- LiCa2C3H in P4/mbm, (101) surface: ML-r2SCAN meta-GGA ionization potential 3.02 eV
- MnPd3O8 (01-15) surface in R-3m, #166: ML-r2SCAN meta-GGA ionization potential 6.29 eV
- SiRu2O6 (110) surface in P4_2/mnm, #136: ML-r2SCAN meta-GGA ionization potential 6.21 eV
- Li2CaMgAl2N4 (010) surface in P2_1, #4: ML-r2SCAN meta-GGA ionization potential 3.71 eV
- Cu2AlBO4 in I-4, (112) surface: ML-r2SCAN meta-GGA ionization potential 4.64 eV
- Cs2Mg2O3 (011) surface in P2_1/c, #14: ML-r2SCAN meta-GGA ionization potential 2.37 eV
- Ba2CeTcO6 (331) surface in Fm-3m, #225: ML-r2SCAN+U ionization potential 3.54 eV
- Li2MnSiO4 (010) surface in Pmn2_1, #31: ML-r2SCAN meta-GGA ionization potential 4.62 eV